Surrogate-model predictions

formula, case, theory, result
monoclinic HfO2, Mn at a site normally held by Hf immediately neighbouring substitutional P on the Hf site, estimated HSE06, pair binding energy for a Fermi level at the host's own trapped hole's level 0.33 eV
monoclinic Ga2O3, Be_Ga-Mo_Ga complex, ML-HSE06, binding energy of the complex formed via Be_Ga(-1) + Mo_Ga(+1) → Be_Ga–Mo_Ga(0) 0.55 eV
4H-SiC, nearest-neighbour configuration of As at a site normally held by C and interstitial H, ML-predicted HSE06, energy released by the reaction As_C(+1) + H_i(+1) → As_C–H_i(+2) -0.35 eV
wurtzite AlN, complex of iron in place of one aluminum atom and a beryllium atom at an interstitial site, ML-HSE06, energy released by the reaction Fe_Al(-1) + Be_i(0) → Fe_Al–Be_i(-1) 0.79 eV
"crystalline InGaZnO4, with Ga and Zn ordered in rows", Re_Ga-Ta_In complex, ML-predicted HSE06, binding energy of the pair in charge state +5 -1.46 eV